This document contains no calculations or measurements, only machine-learned estimates of what each named method would give. Some random noise has been added.

Within the ML-predicted HSE approximation, the complex binding energy (energy released on pairing) for neutral pair from neutral constituents for the Ta_Ge-Ba_Si complex in zincblende Si0.5Ge0.5 (#216, an ordered alloy) takes the value about 2.7 eV.
The ML-predicted HSE binding energy (neutral pair relative to its separate neutral parts, positive if bound) for a defect pair in 1L-WSe2 with an added B atom on top of the layer next to Ni occupying one W site is about 2.8 eV.
For the lanthanum(001)/B-terminated titanium diboride (0001) (aluminium diboride type) boundary decorated with a sheet density of 5.3e14 Ti atoms per cm² (remark: this method has passed no lab check, and failed one on pairs that react), the work of separation expected from ML-predicted r²SCAN+rVV10 is 4.1 J/m².
The ML-predicted r²SCAN data give the dopant segregation energy (positive if the dopant prefers the semiconductor interior to every interface site) for niobium-germanium on silicon(001) with the Au interstitial at the interface (remark: an idealized interface) as -3.40 eV.
ML-predicted r²SCAN+rVV10 puts the relaxed separation work for rhodium(001) bonded to barium tungstate (001) (scheelite type) with 2/3 ML of N in between (remark: this method failed a lab check: a work of adhesion's change between two substrates) at 0.3 J/m².
At the ML-predicted r²SCAN+rVV10 level, the work of separation for the aluminum(001)/gallium oxide (010) (β-gallia structure) stack with an amount of F equivalent to 1/2 ML between the layers (remark: this method failed a lab check: a work of adhesion's change between two substrates) is about 2.5 J/m².
The ML-predicted r²SCAN prediction for the work of separation of strontium orthotitanate (001) (K2NiF4 type) coated with copper(111), with 13.3 atoms/nm² of F at the boundary (remark: not checked against measurements) is 1.4 J/m².
In the ML-predicted HSE description of Se on Ge's site next to interstitial Co in diamond-cubic Ge (Fd-3m), the complex binding energy for neutral defects (energy cost of separating the pair) is 0.84 eV.
The entry for Ga on the Si sublattice at the interface between lutetium monosilicide (CrB type) and SiGe(001) (remark: an idealized interface) records the ML-predicted r²SCAN dopant segregation energy (positive if the dopant prefers the semiconductor interior to every interface site) as -0.7 eV.
For Pd<sub>Ge</sub>–Sb<sub>O</sub> in tetragonal germanium dioxide, the binding energy (positive if they attract) (between neutral defects) expected from ML-predicted HSE is 1.7 eV.
Using ML-predicted r²SCAN, we find that the bulk-to-interface segregation energy for Sc3Si5 on silicon(001) with Sn on a host lattice site at the interface (remark: an idealized interface) is -0.2 eV.
Turning to an overlayer of aluminum(111) on aluminum nitride (10-10) (wurtzite type) with 8.1 N atoms per square nanometre at the buried interface (remark: this method failed its lab check), the ML-predicted r²SCAN+rVV10 work of separation amounts to 2.73 J/m².
Note on BaO-terminated barium zirconate (001) (cubic perovskite type) coated with copper(111), with 1.9 atoms of O per square nanometre at the boundary (remark: this method failed a lab check: a work of adhesion's change between two substrates): relaxed work of separation with ML-predicted r²SCAN+rVV10 is 0.9 J/m².
Within the ML-predicted HSE approximation, the pair binding energy (neutral defects, > 0 is attractive) for Zn-site Bi next to O-site H in InGaZnO4 (P2/m, ordered alloy phase) takes the value 2.3 eV.
The value we adopt for the ML-predicted r²SCAN relaxed separation work (lower of the values for leaving the impurity on the film or on the substrate) of the interface between cobalt(0001) and yttrium oxyfluoride (0001) (rhombohedral oxyfluoride type) containing a sheet density of 5.4e14 Al atoms per cm² (remark: not checked against measurements) is 0.8 J/m².
